Properties predicted by machine learning for materials that may not exist.

With ML-r2SCAN, we obtain for tetragonal Sr$_{2}$CaZn$_{3}$Sn$_{4}$ (P-4m2) a shear modulus μ of 25.4 GPa.

With ML-r2SCAN+rVV10 with HSE06 band edges, we obtain for $\mathrm{Ag_{Br}}$ in orthorhombic CuHgSeBr (Pmma) (remark: further charges may be stable) an acceptor level (0/-) above E$_{v}$ of 1.05 eV.

Calculations on vanadium substituting for Sn in tetragonal CaSnAs$_{2}$ (I-42d) with ML-HSE06 (remark: further charges may be stable) yield an acceptor level (0/-) above E$_{v}$ of 0.42 eV.

With ML-r2SCAN+rVV10, we obtain for Ni/Tm site exchange in TmNiSb (F-43m, #216) (charge: 0) an E$_{f}$ (close antisite pair) of 5.71 eV.

With ML-HSE06, we obtain for cubic Be$_{3}$Mn$_{4}$Si$_{3}$O$_{12}$Te (P-43n) an ε$_{∞}$ of 3.11.

With ML-r2SCAN+rVV10, we obtain for 70TiO$_{2}$·20SrO·7HfO$_{2}$·3ZrO$_{2}$ glass (remark: a learned potential made the glass) a Young's modulus of 104 GPa.

Calculations on AuSi2 (Pa-3) with ML-r2SCAN yield an electrical resistivity at 300 K of 21.4 micro-ohm cm.

Calculations on orthorhombic Ra$_{2}$Sr$_{12}$Ge$_{5}$N$_{16}$ (Cmm2) (at T = 300 K) with ML-r2SCAN yield a lattice thermal conductivity κ$_{pure}$ of isotopically pure material of 1.26 W/m-K.

With ML-HSE06 with spin-orbit coupling where it matters, over all directions, we obtain for monoclinic Be$_{2}$Sn$_{2}$AsP$_{3}$ (C2) an effective mass of electrons of 0.37 mₑ.

Calculations on the crystalline Nb$_{3}$VN$_{4}$/HfO$_{2}$ interface with ML-r2SCAN (remark: a learned potential made the glass) yield a rigid work of separation of 2.02 J/m².

Calculations on tetragonal Ca$_{3}$Ir$_{2}$O$_{6}$ (I4/mmm) with ML-r2SCAN+U yield a shear modulus μ of 49 GPa.

Calculations on cubic ZnSe(110) grown on cubic KCl(110), fit 2 with ML-r2SCAN+rVV10 with HSE06 band edges yield a valence band offset E$_{v}$(film) − E$_{v}$(substrate) of 2.63 eV.

Calculations on the Hg$_{x}$Mg$_{1-x}$Se (x = 0.625)/CdS$_{1-x}$Te$_{x}$ (x = 0.3125) heterojunction, coherently strained to (001)-oriented ZnTe with ML-HSE06 + spin-orbit coupling (remark: this method failed a lab check) yield a valence band offset E$_{v}$(first layer) − E$_{v}$(second layer) of -0.13 eV.

With ML-r2SCAN+rVV10, we obtain for bilayer NbI$_{2}$ (remark: this method failed a lab check) a work of adhesion (W$_{ad}$) of 0.240 J/m².

Calculations on monoclinic Rb$_{10}$NbAs$_{2}$Cl$_{12}$ (P2$_{1}$) with ML-r2SCAN+rVV10 yield an effective mass of electrons of 9.9 mₑ.

Calculations on SrCa2AcAg8 (P42/mmc) with ML-r2SCAN yield an estimated E$_{gap}$ of 0.00 eV.